ML estimates.

formula & symmetry & functional & surface energy per unit area [J/m2] \\
\hline
Be$_2$O(PO$_3$)$_2$(111) surface & Pa-3, no. 205 & ML-DFT (r2SCAN) & 0.82 \\